Surrogate-model predictions

wurtzite GaN, interstitial C next to interstitial Ga | ML-HSE06 (remark: shallow levels aren't counted) | 0/-1 level, VBM-referenced 3.19 eV
4H-SiC [P63mc], Y on C's site next to a vacancy of C | ML-HSE06 | binding energy of the neutral pair 3.21 eV
Si [Fd-3m], vacancy-mediated nitrogen diffusion, diamond-cubic, on Si's site, paired with a vacancy of Si, charge -2 | surrogate r2SCAN | kinetic barrier to long-range diffusion 2.29 eV
bulk 2H-MoS2, Al interstitial, q = +3 | ML-HSE06 | kinetic barrier to long-range diffusion 1.26 eV
monoclinic HfO2, Na at a Hf site paired with a Cu atom at an interstitial site | ML-estimated HSE06 (remark: shallow levels aren't counted) | ε(-1/-2) referenced to the valence band edge 3.31 eV
zinc-blende CdTe [F-43m], first-neighbour pair formed by As on the Te sublattice and the Mn_Cd substitutional defect | estimated HSE06 (remark: shallow levels aren't counted) | +1/0 level, VBM-referenced 0.03 eV
rutile SnO2, Al_Sn-Mg_Sn complex | ML-estimated HSE06 | binding energy for E_F pinned at the valence band's top 0.74 eV
zinc-blende GaSb, single Na interstitial with O substituting for Sb as its nearest neighbour | ML-HSE06 | binding energy (positive if they attract) (O_Sb(-1) + Na_i(+1) → O_Sb–Na_i(0)) 0.75 eV
hexagonal La2O3, C in place of one O atom next to F replacing an O atom | ML-HSE06 (remark: shallow levels aren't counted) | position of the 0/-1 level above the VBM 3.33 eV
zinc-blende ZnS, Hf_Zn–V_Zn complex [-1] | surrogate r2SCAN | migration enthalpy 1.57 eV
wurtzite ZnO, extra, interstitial Li atom beside substitutional C on the Zn sublattice | estimated HSE06 | neutral-state association energy 0.87 eV
rock-salt MgO, Cl on O's site next to Fe on Mg's site | ML-predicted HSE06 | Fermi-level-dependent binding energy at mid-gap 0.18 eV
ZrO2 [P42/nmc], Cd_int, q = 0, tetragonal | surrogate r2SCAN | kinetic barrier to long-range diffusion 1.23 eV
Al2O3 [R-3c], Sb_Al–V_Al complex in the -3 charge state, corundum | ML-estimated r2SCAN | migration enthalpy 2.6 eV
2H-WS2 [P63/mmc], Br at a S site paired with F substituting for S | estimated HSE06 | equilibrium binding energy at the conduction band's bottom 0.81 eV
2H-WSe2 [P63/mmc], Mg on W's site next to Ti on W's site | ML-estimated HSE06 | binding energy (positive if they attract) (Mg_W(-1) + Ti_W(-1) → Mg_W–Ti_W(-2)) 0.22 eV
zinc-blende GaAs, diffusing Hf interstitials in the +1 charge state | ML-r2SCAN | migration barrier 1.78 eV
Hf0.5Zr0.5O2 in hafnia's polar orthorhombic form, with Hf and Zr in alternate (001) planes, H_i interstitial beside a P_O substitution | estimated HSE06 (remark: shallow levels aren't counted) | E(+4/+2) − E_VBM 2.18 eV
monoclinic Ga2O3, Zr on Ga's site next to interstitial Li | surrogate HSE06 | fixed-charge binding energy for Zr_Ga(+1) + Li_i(+1) → Zr_Ga–Li_i(+2) -0.39 eV
diamond (C), first-neighbour pair formed by S at a site normally held by C and an extra N atom between lattice sites | surrogate HSE06 | neutral-state association energy 3.67 eV
zinc-blende InP [F-43m], As_P-O_i pair | ML-estimated HSE06 | pair binding energy for a Fermi level at the valence band's top 0.06 eV
orthorhombic Si2N2O, nitrogen vacancy next to a cobalt atom at an interstitial site | ML-HSE06 (remark: shallow levels aren't counted) | ε(+3/+2) referenced to the valence band edge 0.05 eV
ZnTe, 0 state of interstitial Cr, zinc-blende | surrogate HSE06 | diffusion barrier 0.67 eV
cubic BAs, nearest-neighbour configuration of interstitial F and O substituting for As | ML-estimated HSE06 | energy lowering upon pairing, O_As(+1) + F_i(-1) → O_As–F_i(0) 2.18 eV